Rough figures, taken from calculations and perturbed at random

When Be migration by the interstitial mechanism in ZrSiO4 in I41/amd (zircon-type, charge +2) is calculated with approximate HSE06, the diffusion barrier (along [0 0 1]) is 0.49 eV.
When B migration by the vacancy mechanism in NiSi2 in Fm-3m (fluorite-type, on Si's site, paired with a vacancy of Si) is calculated with approximate r2SCAN, the kinetic barrier to long-range diffusion (in all three dimensions) is 1.54 eV.
When migration of interstitial molybdenum in TiO2 in I41/amd (anatase, charge +4) is calculated with approximate r2SCAN (remark: If the spin changes on the way, to 2 unpaired electrons, the barrier in r2SCAN could be as low as 1.45 eV; If the spin changes on the way, to 2 unpaired electrons, the barrier in HSE06 could be as low as 1.45 eV), the diffusion barrier (in all three dimensions) is 1.9 eV.
When migration of interstitial P in ZnS in F-43m (zinc-blende, charge -1) is calculated with approximate r2SCAN, the energy barrier for diffusion (excluding formation) (in all three dimensions) is 0.76 eV.
When Be(i)(+2) in Al2O3 (θ-phase) is calculated with approximate r2SCAN, the diffusion barrier (along [0 1 0]) is 1.3 eV.
When Si migration by the interstitial mechanism in LaAlO3 in R-3c (rhombohedral, charge 0) is calculated with approximate r2SCAN (remark: r2SCAN's barrier changed by -0.34 eV from the smaller supercell to the larger, so it may not be converged in the cell's size), the activation energy for migration (in all three dimensions) is 0.94 eV.
We ran approximate HSE06 on the +2 state of interstitial Pd atoms in HfO2 in Pca21 (polar orthorhombic) and found that its energy barrier for diffusion (excluding formation) (along [0 0 1]) is 1.58 eV.
We ran approximate HSE06 on interstitially diffusing S [0] in orthorhombic Si2N2O and found that its energy barrier for diffusion (excluding formation) (along [0 0 1]) is 0.06 eV.
When the +2 state of diffusing Ti interstitials in WS2 in P63/mmc (bulk 2H, unpaired electrons: 2) is calculated with approximate r2SCAN (remark: r2SCAN's barrier changed by -0.15 eV from the smaller supercell to the larger, so it may not be converged in the cell's size), the energy barrier for diffusion (excluding formation) (within the (0 0 1) plane) is 1.29 eV.
When interstitial Ru carrying total charge +2 in SiC in F-43m (3C) is calculated with approximate r2SCAN, the migration enthalpy (in all three dimensions) is 3.37 eV.
When interstitial Ga diffusion in YOF in R-3m (rhombohedral, charge +3) is calculated with approximate HSE06 (remark: In r2SCAN a form with the displaced host atom further from the guest, or the host further rearranged, lies up to 0.4 eV below the lowest compact form; In r2SCAN the search met a form with two or more host atoms on other elements' sites, 2.1 eV under the path's top), the rate-limiting migration barrier (within the (0 0 1) plane) is 2.09 eV.
We ran approximate r2SCAN on the Mn_Ni-V_Ni pair in fcc Ni and found that its kinetic barrier to long-range diffusion (in all three dimensions) is 1.05 eV.
We ran approximate r2SCAN on He interstitial in TiN in Fm-3m (rock-salt) and found that its long-range migration barrier (in all three dimensions) is 0.94 eV.
We ran approximate r2SCAN on the +2 state of Ca in interstitial configuration in InGaAs2 (ordered zinc-blende) and found that its migration enthalpy (within the (0 0 1) plane) is 1.61 eV.
When the 0 state of Ar interstitial in wurtzite ZnO is calculated with approximate r2SCAN, the energy barrier for diffusion (excluding formation) (within the (0 0 1) plane) is 0.22 eV.
We ran approximate r2SCAN on C in interstitial configuration carrying total charge -2 in β-Si3N4 and found that its migration barrier (along [0 0 1]) is 1.5 eV.
When interstitial Cl atoms carrying total charge -1 in ZrO2 (monoclinic) is calculated with approximate r2SCAN (remark: The r2SCAN search in 240 sites also met a path whose top is at only about 1.1 eV), the migration barrier (within the (1 0 0) plane) is 1.61 eV.
We ran approximate r2SCAN on S substituting O and migrating via a O vacancy, q = +2 in SnO in P4/nmm (tetragonal) and found that its rate-limiting migration barrier (within the (0 0 1) plane) is 0.75 eV.
We ran approximate r2SCAN on Zn-site Be with an adjacent Zn vacancy in charge state -2 in ZnSe in F-43m (zinc-blende) and found that its migration barrier (in all three dimensions) is 1.38 eV.
When interstitial Br diffusion in InGaZnO4 in P2/m (ordered crystalline, charge -1) is calculated with approximate r2SCAN (remark: r2SCAN's barrier changed by -0.40 eV from the smaller supercell to the larger, so it may not be converged in the cell's size; In r2SCAN another form that isn't compact lies up to 0.2 eV below the one that the barrier counts from), the migration barrier (along [0 1 0]) is 0.41 eV.
We ran approximate r2SCAN on B_int carrying total charge -1 in La2O3 (hexagonal, unpaired electrons: 2) (remark: If the spin changes on the way, to 0 unpaired electrons, the barrier in r2SCAN could be as low as 1.32 eV; If the spin changes on the way, to 0 unpaired electrons, the barrier in HSE06 could be as low as 1.39 eV) and found that its hopping barrier for long-range diffusion (within the (0 0 1) plane) is 1.6 eV.
When Cu_i with charge +1 in Si (diamond-cubic) is calculated with approximate r2SCAN, the migration enthalpy (in all three dimensions) is 0.2 eV.
We ran approximate r2SCAN on Ge in interstitial configuration in the 0 charge state in BeO in P63mc (wurtzite) and found that its diffusion barrier (within the (0 0 1) plane) is 0.85 eV.
When the interstitial F atom in Ta (bcc) is calculated with approximate r2SCAN, the rate-limiting migration barrier (in all three dimensions) is 0.22 eV.
When diffusing Cl interstitials carrying total charge -1 in AlN (wurtzite) is calculated with approximate r2SCAN (remark: r2SCAN's barrier changed by +0.32 eV from the smaller supercell to the larger, so it may not be converged in the cell's size), the migration barrier (within the (0 0 1) plane) is 1.51 eV.
When Be_Ga + V_Ga complex, q = -4 in GaP in F-43m (zinc-blende) is calculated with approximate HSE06 (remark: The guest and the vacancy have formal charges of one sign, so they may repel, and be kept together only by the definition), the diffusion barrier (in all three dimensions) is 2.36 eV.
When Pt_W–V_W pair in W (bcc) is calculated with approximate r2SCAN, the hopping barrier for long-range diffusion (in all three dimensions) is 1.86 eV.
When interstitial H diffusion in Y2O3 in Ia-3 (bixbyite, charge +1) is calculated with approximate r2SCAN, the migration energy (in all three dimensions) is 0.71 eV.
When Mo migration by the interstitial mechanism in C in Fd-3m (diamond-cubic, charge 0) is calculated with approximate HSE06 (remark: At the highest saddle the closed shell isn't the lowest electronic state), the rate-limiting migration barrier (in all three dimensions) is 4.43 eV.
We ran approximate r2SCAN on vacancy-mediated Si diffusion in Ti in P63/mmc (hcp, on Ti's site, paired with a vacancy of Ti) and found that its migration enthalpy (within the (0 0 1) plane) is 0.89 eV.
When interstitially diffusing Au with charge +1 in MgO in Fm-3m (rock-salt) is calculated with approximate r2SCAN, the rate-limiting migration barrier (in all three dimensions) is 0.8 eV.
When Cr_i in charge state +3 in In2O3 (bixbyite, unpaired electrons: 3) is calculated with approximate r2SCAN (remark: r2SCAN's barrier changed by -0.30 eV from the smaller supercell to the larger, so it may not be converged in the cell's size), the diffusion barrier (in all three dimensions) is 1.76 eV.